According to ML-r2SCAN with HSE06's shift, a-Al2O3-SrO-SiO2 (33.8 mol% SrO and 25.4 mol% SiO2, balance Al2O3) (remark: a learned potential made the glass; this method failed a lab check) has an estimated Tauc optical gap of 5.69 eV.